| compound | space group | case | functional | remark | result |
|---|---|---|---|---|---|
| KBiZrO4 | P4122 | - | ML-r2SCAN | - | r2SCAN high-frequency relative permittivity 4.14 |
| La-Ag-In compound La5Ag4In | P4/mmm | - | ML-r2SCAN | - | intraband plasma frequency 3.68 eV |
| amorphous Ta89Cu11 oxide | - | - | ML-r²SCAN+rVV10 | a learned potential made the glass | modulus of elasticity in tension 92 GPa |
| hafnium phosphide (Hf3P) | Pm-3m | (110) surface plane | ML-r2SCAN | - | WF 3.50 eV |
| gallium nitride channel with an a-Al0.9Tb0.1O1.5 dielectric | - | - | ML-r²SCAN with hybrid band edges | a learned potential made the glass; this method failed a lab check; 4f levels left out | electron tunneling barrier 2.45 eV |
| Rb7EuBr2N21F7 | P1 | - | ML-r²SCAN, averaged at 300 K, over all directions | - | ⟨mh*⟩ 11.6 m₀ |
| amorphous Al2O3/TiO2-doped Ta2O5 (11.5 mol% Al2O3 and 7.7 mol% TiO2) | - | - | ML-r²SCAN+rVV10 | a learned potential made the glass | density 7.00 g/cm3 |
| BaTi2AgBi12F49 | P-3m1 | - | ML-HSE06 | - | optical dielectric constant 3.24 |
| Pm-3m cesium chloride (100)/P4/nmm tin monoxide (001) interface | - | - | ML-r²SCAN+rVV10 | this method failed a lab check | work of separation per unit area 0.18 J m-2 |
| stack with Yb oxide between amorphous SiO2 and amorphous HfO2 at a coverage of 10.9×10¹⁴ cations/cm² | - | - | ML-r2SCAN | a learned potential made the glass; this method failed a lab check; the HfO2 is largely crystalline | Vt shift -0.253 V |
| BP (boron monophosphide) | Pa-3 | - | ML-r²SCAN0 | - | optical dielectric constant 9.3 |
| stack of two TaF4 monolayers | - | - | ML-r²SCAN+rVV10 | this method failed a lab check | separation energy per unit area 0.444 J m-2 |
| titanium palladium tungsten nitride (Ti4PdW3N7) | P4/mmm | neutral vacant N site, N-rich | ML-PBEsol | - | E_form 0.25 eV |
| Ba-Sr-Ni-Ir compound BaSrNiIr | R3m | - | ML-r²SCAN+rVV10 | - | ΔEf -0.16 eV per atom |
| gold scandium oxide (Au3ScO6) | P-1 | F on the O site | ML-HSE06 | further charges may be stable | (0/+1) level relative to the valence band maximum 1.35 eV |
| Cu(001) on CaTiO3(100) (orthorhombic perovskite structure) | - | - | ML-r²SCAN+rVV10 with HSE06 band edges | - | n-SBH 0.18 eV |
| LiSi3N4 | Cmc21 | interstitial N | ML-r²SCAN with HSE06 band edges | further charges may be stable | (0/+1) level relative to the valence band maximum 1.60 eV |
| monolayer antimonene on Ga(010) | - | - | ML-r²SCAN+rVV10 | - | Wad (unrelaxed) 0.97 J m-2 |
| P6_3/mmc samarium(0001)/P3_221 silica(10-10) interface | - | - | ML-r²SCAN+rVV10 | this method failed a lab check | work of separation per unit area 3.38 J m-2 |
| potassium copper titanium oxide (K2CuTiO4) | C2/m | - | ML-r²SCAN+U | without LO-TO splitting | highest-frequency Γ mode without LO–TO splitting 677 cm-1 |
| cesium aluminum antimonide (Cs3AlSb2) | Ibam | (010) surface plane | ML-r²SCAN+rVV10 | - | surface energy σ 0.16 J m-2 |
| V-terminated trivanadium silicide (111)/rhodium(001) interface | - | - | ML-r²SCAN+rVV10 | this method failed a lab check | interface separation energy 5.57 J m-2 |
| a-HfO2 with an YV overlayer | - | - | ML-r2SCAN | a learned potential made the glass | W_sep (unrelaxed) 3.64 J m-2 |
| Al3Ga3C3N2 | R-3m | - | ML-r2SCAN | - | incompressibility 177 GPa |